# ML estimates for possibly hypothetical materials (not first-principles results)

compound	symmetry	system	functional	remark	VBM depth below vacuum [eV]
monoclinic F8 Ge2 Si1	C2/m, No. 12	(100) surface, from the bulk band edges	ML-r2SCAN+rVV10	-	7.7
rhombohedral La2 Sr1 Te4	R-3, No. 148	(01-12) surface, from the bulk band edges	ML-HSE06	-	5.1
Be2CdS3	P3m1	(11-20) surface, from the bulk band edges	ML-r2SCAN	-	5.8
rhombohedral In1 K1 S2	R-3m, No. 166	(10-14) surface, from the bulk band edges	ML-r2SCAN+rVV10	-	5.2
Ag2TeSe4	C2/c	(11-2) surface, from the bulk band edges	ML-HSE06	-	5.3
orthorhombic O4 S1 Sn1	Cmcm, No. 63	(111) surface, from the bulk band edges	ML-r2SCAN	-	6.7
orthorhombic As1 H2 O2 Rb1	Pnma, No. 62	(210) surface, from the bulk band edges	ML-r2SCAN	-	6.2
monoclinic Fe1 Nb1 S4	P2/c, No. 13	(001) surface, from the bulk band edges	ML-r2SCAN+U	-	5.9
Sc2Pt2O7	Fd-3m	(310) surface, from the bulk band edges	ML-r2SCAN	-	6.2
Na2(CH3)2In12H12	P-3m1	(01-11) surface, from the bulk band edges	ML-r2SCAN+rVV10	-	4.9
orthorhombic F4 S1	P212121, No. 19	(001) surface, from the bulk band edges	ML-HSE06	-	9.5
orthorhombic K2 Te3	Pnma, No. 62	(201) surface, from the bulk band edges	ML-r2SCAN+rVV10	-	4.2
monoclinic K3 La1 O8 V2	P21, No. 4	(001) surface, from the bulk band edges	ML-HSE06	-	7.1
cubic Cu1 Ga1 Nb1 Rh1	F-43m, No. 216	(311) surface, from the bulk band edges	ML-r2SCAN	-	4.5
monoclinic C6H8CdN10S2	P21/c, No. 14	(001) surface, from the bulk band edges	ML-HSE06	-	7.0
rhombohedral F6 Pb1 Zr1	R-3m, No. 166	(01-12) surface, from the bulk band edges	ML-HSE06	-	9.3
orthorhombic B1 Bi1 O3	Pnma, No. 62	(001) surface, from the bulk band edges	ML-r2SCAN+U	-	5.6
tetragonal In1 Pt2 Sb1 Ti2	I-42d, No. 122	(001) surface, from the bulk band edges	ML-HSE06	-	4.8
orthorhombic Cu2 Se4 Sn1 Sr1	P212121, No. 19	(102) surface, from the bulk band edges	ML-HSE06	-	5.4
Sr3TaAs3O	Pnma	(011) surface, from the bulk band edges	ML-HSE06	-	4.0
orthorhombic Bi1 O9 Sm1 W2	Pnma, No. 62	(101) surface, from the bulk band edges	ML-HSE06	4f levels left out	7.9
rhombohedral Fe1 Mg2 O6 Ta1	R3, No. 146	(10-10) surface, from the bulk band edges	ML-r2SCAN+U	-	6.5
monoclinic O8 Sr3 V2	C2/m, No. 12	(10-1) surface, from the bulk band edges	ML-r2SCAN	-	6.9
hexagonal Al6 Mg1 O12 Sr2	P63, No. 173	(10-10) surface, from the bulk band edges	ML-r2SCAN	-	6.8
tetragonal Al2 B1 N7 Si3	P4122, No. 91	(100) surface, from the bulk band edges	ML-r2SCAN	-	6.2
tetragonal At1 Ba8 Bi5	I-4, No. 82	(120) surface, from the bulk band edges	ML-r2SCAN	-	3.2
monoclinic B2 Be1 O4	P21/c, No. 14	(001) surface, from the bulk band edges	ML-r2SCAN	-	8.8
rhombohedral F12 In3 K1 Tl2	R-3m, No. 166	(0001) surface, from the bulk band edges	ML-r2SCAN	-	6.7
AgFeV2O7	P-1	(001) surface, from the bulk band edges	ML-r2SCAN+U	-	6.8
monoclinic As2 Ca1 Fe1 O8	C2/m, No. 12	(100) surface, from the bulk band edges	ML-r2SCAN+U	-	8.4
monoclinic Cs2 O7 S2	C2/c, No. 15	(11-2) surface, from the bulk band edges	ML-r2SCAN	-	7.3
trigonal Ge3 O1 Si1	P3, No. 143	(0001) surface, from the bulk band edges	ML-HSE06	-	5.2